Crystal & Space group & Method & Hole polaron binding energy [meV] \\
\hline
RbErZnTe$_3$ & Cmcm & ML-r2SCAN+rVV10 and r2SCAN & 26.3 \\
Rb2Ac2Zn2TeS6 & P1 & ML-r2SCAN+rVV10 and r2SCAN & 99 \\